Surrogate-model predictions

estimated r²SCAN+rVV10 gives Fd-3m ScNi2(100) on Pnnm RuSb2(101) (remark: this method failed a lab check: work of separation) an ideal work of separation of 3.2 J m⁻².
estimated r²SCAN+rVV10 predicts that I4/mcm Ta5Si3(110) on C2/m CoGe(100) has an ideal work of separation of 4.13 J m⁻².
estimated r²SCAN+rVV10 predicts that I4/mmm In(101) on Pm-3m Ti3InN(110) has an ideal work of separation of 2.8 J m⁻².
estimated r²SCAN+rVV10 predicts that P6/mmm TaB2(10-12) on P-3m1 Ag2F(01-11) has an ideal work of separation of 3 J m⁻².